Machine-learning estimates, not calculations

[ML-r2SCAN] In2O3 in Ia-3, Ni_int^+3, bixbyite: migration energy = 1.19 eV
[ML-estimated HSE06] polar orthorhombic HfO2, Li_Hf-Co_i pair (remark: shallow levels aren't counted): charge transition level (-2/-3) below the conduction band minimum = 1.07 eV
[ML-predicted HSE06] 4H-SiC, C_i-Co_i pair: binding energy (positive if they attract) (C_i(0) + Co_i(0) → C_i–Co_i(0)) = 2.3 eV
[ML-estimated DFT-HSE06] 2H-WSe2, tungsten-site tin next to a vanadium interstitial (remark: shallow levels aren't counted): donor level (+1/0) above E_v = 0.12 eV
[ML-r2SCAN] Al2O3 in C2/m, interstitial Pt carrying total charge +1, θ-phase: migration barrier = 0.64 eV
[surrogate HSE06] β-Ga2O3 in C2/m, K substituting for Ga as a nearest neighbour of an interstitial K atom: binding energy of the complex formed via K_Ga(-1) + K_i(+1) → K_Ga–K_i(0) = 0.91 eV
[ML-HSE06] MgO in Fm-3m, first-neighbour pair formed by S occupying one O site and B substituting for Mg: binding energy associated with B_Mg(+1) + S_O(0) → B_Mg–S_O(+1) = 1.57 eV
[ML-estimated HSE06] wurtzite AlN, Hf occupying one Al site as a nearest neighbour of La at a site normally held by Al: binding energy (positive if they attract) (between neutral defects) = 0.38 eV
[ML-HSE06] hexagonal La2O3, Se on O's site next to Si on La's site: complex binding energy with E_F at mid-gap = 1.14 eV
[ML-estimated HSE06] wurtzite GaN, F-on-N substitution immediately neighbouring Re at a site normally held by Ga: binding energy (attraction positive) for F_N(0) + Re_Ga(+1) → F_N–Re_Ga(+1) = 1.35 eV
[surrogate r2SCAN] GeO2 in P3121, migration of interstitial C, α-quartz, charge 0: migration barrier = 2.34 eV
[estimated HSE06] zinc-blende InP in F-43m, vacancy left by a missing P atom paired with a single N interstitial at nearest-neighbour distance: binding energy (positive if they attract) (Fermi level at the conduction band's bottom) = 1.61 eV
[estimated HSE06] rutile SnO2, one Be atom in place of a host Sn atom immediately neighbouring N occupying one O site (remark: shallow levels aren't counted): +3/+2 level, VBM-referenced = 1.16 eV
[surrogate HSE06] InGaZnO4 in P2/m, V_O vacancy beside lanthanum in place of one zinc atom, an ordered alloy (remark: shallow levels aren't counted): transition level above valence band (+3/+1) = 2.18 eV
[ML-predicted r2SCAN] YF3 in Pnma, interstitial Hf diffusion, orthorhombic, charge +2: migration energy = 1.82 eV
[ML-HSE06] CuAu-I ordered InGaAs2, Ta at a site normally held by Ga and the C-on-As substitution on neighbouring sites, an ordered alloy (remark: shallow levels aren't counted): position of the +1/0 level above the VBM = 0.62 eV
[estimated HSE06] germanium, Re_Ge-V_Ge complex: binding energy associated with Re_Ge(+1) + v_Ge(-2) → Re_Ge–v_Ge(-1) = 2.77 eV
[ML-estimated r2SCAN] HfSiO4 in I41/amd, +3 state of the N_O-V_O pair, zircon-type: activation energy for migration = 2.14 eV
[ML-HSE06] ZrSiO4 in I41/amd, complex of a C atom occupying an O site and a vacancy on the Zr site: fixed-charge binding energy (q = -3) = 2.63 eV
[ML-predicted DFT-HSE06] zinc-blende Si₀.₅Ge₀.₅ in F4̄3m, fluorine at an interstitial site complexed with a vanadium dopant on a germanium site, an ordered alloy (remark: shallow levels aren't counted): transition level below conduction band (0/-2) = 0.17 eV
[ML-predicted HSE06] silicon, single Na interstitial and Se on the Si sublattice side by side (remark: shallow levels aren't counted): CBM-referenced depth of ε(+1/0) = 0.08 eV
[ML-predicted HSE06] α-quartz SiO2, complex of a Be_Si substitution and Y in place of one Si atom: energy gain upon Be_Si(0) + Y_Si(-1) → Be_Si–Y_Si(-1) = 2.08 eV
[ML-estimated HSE06] monoclinic ZrO2, Nb_Zr substitution next to a sulfur atom occupying an oxygen site: complex binding energy with E_F at mid-gap = 0.21 eV
[estimated r2SCAN] Si3N4 in P63/m, Al_int with charge -1, β-phase: long-range migration barrier = 0.49 eV